A fitted model's guesses for materials that may not exist.

ML-r²SCAN and PBEsol gives GdBiO$_{4}$ (space group C2/c, #15) a high-frequency dielectric constant of 6.72. ML-DFT-HSE06 gives Bi$_{4}$Po$_{3}$Se$_{3}$ (space group Cm, #8) a high-frequency dielectric constant of 22.6. ML-DFT-r2SCAN gives Ag2Sc2Se3S (space group C2) a r2SCAN electronic dielectric constant of 7.56. ML-DFT-r2SCAN predicts that LiGdCaCrN$_{4}$ (space group Pc, #7) has a r2SCAN electronic dielectric constant of 6.52. ML-DFT-r2SCAN predicts that ScTaO$_{4}$ (scandium orthotantalate) (space group I4$_{1}$/a, #88) has a high-frequency dielectric constant of 4.94. ML-DFT-HSE06 gives Ba$_{3}$In$_{2}$As$_{4}$ (space group Pnma, #62) a high-frequency dielectric constant of 9.5. ML-DFT-HSE06 gives CaC$_{2}$O$_{4}$·2H$_{2}$O (space group Fddd, #70) a high-frequency dielectric constant of 2.38. ML-r²SCAN and HSE06 predicts that Rb$_{10}$ReSbO$_{10}$ (space group I$\bar{4}$m2, #119) has a high-frequency dielectric constant of 2.83. ML-DFT-HSE06 gives KFeS$_{2}$ (potassium iron disulfide) (space group C2/c, #15) a high-frequency dielectric constant of 4.57. ML-DFT-r2SCAN gives Na$_{2}$Sr$_{3}$O$_{4}$ (space group R$\bar{3}$m, #166) a r2SCAN electronic dielectric constant of 3.26. ML-r²SCAN and r²SCAN+rVV10 predicts that NaCa$_{3}$ZnP$_{3}$ (space group P$\bar{6}$2m, #189) has a high-frequency dielectric constant of 7.62. ML-DFT-r2SCAN gives KBa$_{2}$PaO$_{5}$ (space group Immm, #71) a high-frequency dielectric constant of 3.61.